Output of a DFT surrogate for materials that may not exist.

We ran ML-DFT-r2SCAN on NbGe₅(010) surface (P2₁/c) and found that its work function is 4.6 eV. When Ca₅Si₃(011) surface (Pbam) is calculated with ML-DFT-r2SCAN, the work function is 2.8 eV. We ran ML-DFT-PBEsol on HfGa₂Al(100) surface (I-4m2) and found that its work function is 4.2 eV. When Zn₄NiGe₂Au₃(10-10) surface (P31m) is calculated with ML-DFT-r2SCAN, the work function is 4.5 eV.